Rough figures, taken from calculations and perturbed at random

| compound | space group | case | functional | remark | result |
|---|---|---|---|---|---|
| hcp Co | - | diffusion of the Ti_Co-V_Co complex | approximate r2SCAN | - | barrier to long-range migration in three dimensions 1.26 eV |
| polar orthorhombic HfO2 | - | K interstitial migration, q = +1 | approximate HSE06 | - | ΔEm ([1 0 0] direction) 1.27 eV |
| diamond cubic Si | Fd-3m | B_Si–Fe_i | approximate HSE06 | - | association energy for (B_Si–Fe_i) (q = +1) formed from B_Si (q = -1) + Fe_i (q = +1) + h⁺ (energy released on pairing) 0.43 eV |
| wurtzite AlN | P63mc | Hf_Al–H_i | approximate HSE06 | - | (0/1-) acceptor level above the valence band 5.6 eV |
| SiC | P63mc | Se migration by the vacancy mechanism, 4H, on Si's site, paired with a vacancy of Si, charge -2 | approximate HSE06 | - | ΔEm for migration in the (0 0 1) plane 5.06 eV |
| bixbyite Sc2O3 | - | In interstitial migration, q = +1 | approximate r2SCAN | - | barrier to long-range migration in three dimensions 1.99 eV |
| β-Si3N4 | P63/m | Si on N's site next to interstitial O | approximate HSE06 | Si_N–O_i(+1) can rearrange into a lower defect; the host may rearrange around Si_N–O_i(+1); Si_N–O_i can rearrange into a lower defect | (1+/1-) transition level below the conduction band 3.81 eV |
| α-quartz SiO2 | - | As_Si–Sn_Si | approximate HSE06 | the host may rearrange around As_Si–Sn_Si(-1) | (1+/1-) transition level above the valence band 4.02 eV |
| baddeleyite (ZrO2) | - | Al_Zr–Ga_Zr | approximate HSE06 | - | association energy for (Al_Zr–Ga_Zr) (q = -2) formed from Al_Zr (q = -1) + Ga_Zr (q = -1) (energy released on pairing) -0.02 eV |
| wurtzite GaN | - | Sn_Ga–Sn_Ga | approximate HSE06 | - | association energy for Fermi level at the valence band maximum (energy released on pairing) -0.46 eV |
| InGaZnO4 | P2/m | Sn_In–V_Zn, chemically ordered alloy | approximate HSE06 | Sn_In–v_Zn can rearrange into a lower defect; the host may rearrange around v_Zn(0) | association energy for neutral pair from neutral constituents (energy released on pairing) 2 eV |
| α-quartz GeO2 | - | Al interstitial migration, q = +3 | approximate r2SCAN | - | ΔEm ([0 0 1] direction) 0.26 eV |
| ZrSiO4 | I41/amd | S migration by the interstitial mechanism, zircon-type, charge -2 | approximate r2SCAN | In r2SCAN a form with the displaced host atom further from the guest, or the host further rearranged, lies up to 0.7 eV below the lowest compact form | ΔEm ([0 0 1] direction) 0.78 eV |
| α-Al2O3 | - | Ga_Al–Y_Al | approximate HSE06 | - | association energy for (Ga_Al–Y_Al) (q = +1) formed from Ga_Al (q = 0) + Y_Al (q = +1) (energy released on pairing) 0.21 eV |
| ZnTe | F-43m | V_Te–H_i | approximate HSE06 | the host may rearrange around v_Te–H_i(-1); v_Te–H_i can rearrange into a lower defect; v_Te can rearrange into a lower defect | association energy for Fermi level at the conduction band minimum (energy released on pairing) 1.5 eV |
| Ge-I | - | Al_Ge–V_Ge | approximate HSE06 | Al_Ge–v_Ge(-2) may not be converged | (2-/3-) triple acceptor level above the valence band 0.55 eV |